These calculated values have been blurred a little, so none is exact.

Next is diffusion of Ag-site Cr via Ag vacancies in fcc Ag (Fm-3m), where approximate r2SCAN puts the solute-vacancy binding energy (positive if they attract) at 0.0 eV.
When the Sc(Ti)–H(i) pair in tetragonal SrTiO3 (remark: sensitive to the host's soft mode; the perfect host can distort, which the reference lacks) is treated with approximate HSE06, the binding energy (positive if they attract) (Sc_Ti(-1) + H_i(+1) → Sc_Ti–H_i(0)) is about 0.1 eV.
In approximate HSE06, the metastable transition level below conduction band (0/-1) associated with Ca on Zr's site next to Si on Zr's site in monoclinic ZrO2 (P21/c) (remark: the host may rearrange around Ca_Zr–Si_Zr(0)) is 3.6 eV.
For S in place of As at the interface of Al0.5Ga0.5As on GaAs(001) (1.56×10¹⁴ per cm²), the approximate r2SCAN segregation energy (from the interior of Al0.5Ga0.5As) is 0.00 eV.
Applied to a platinum(111) coating on hafnium oxide (110) (polar orthorhombic hafnia type) (remark: this method failed a lab check: a work of adhesion's change between two substrates), approximate r2SCAN+rVV10 gives the work of separation as about 2.1 J/m².
The approximate r2SCAN+rVV10 with HSE06 band edges functional places the hole barrier from the lower sheet into the upper for monolayer PtSTe stacked on monolayer W0.5Mo0.5Se2 (remark: this method failed a lab check: barrier for holes) at about -0.54 eV.
Note that the approximate r2SCAN migration barrier (within the (0 0 1) plane) for P diffusing interstitially in rhombohedral YOF (R-3m, net charge +5) (remark: r2SCAN's barrier changed by -0.77 eV from the smaller supercell to the larger, so it may not be converged in the cell's size; In r2SCAN another form that isn't compact lies up to 0.1 eV below the one that the barrier counts from; In r2SCAN the search met a form with two or more host atoms on other elements' sites, 4.0 eV under the path's top; The r2SCAN search in 96 sites also met a path whose top is at only about 1.8 eV; The lowest form's or the saddle's largest moves, in the smaller cell and then in HSE06, add up to over 0.8 Å, so HSE06's value is less sure) is 2.5 eV.
According to approximate HSE06, the binding energy (positive if they attract) (between neutral defects) for the Sr(Hf)–Ta(Hf) pair in ordered Hf0.5Zr0.5O2 (Pc, alloy with ordered site occupancy) equals 4.00 eV.
Estimated transition level below conduction band (0/-1) for B on N's site in h-BN (P63/mmc) (approximate HSE06): about 2.0 eV.
